Estimated by a model fitted to DFT

- trigonal Ta2C(01-11)/orthorhombic Sn2S3(101): ML-r2SCAN+rVV10 (remark: this method failed a lab check: work of separation) work per unit area to separate the interface into two free surfaces 1.61 J m-2